Q: What does ML-r2SCAN give for the (001) surface of Mg23SnMo8N32 [Cm] (from the bulk band edges)?
A: The IP is 3.93 eV.

Q: What does ML-r2SCAN give for K2CrO4 [R-3]?
A: The electron effective mass m* is 14.8 mₑ.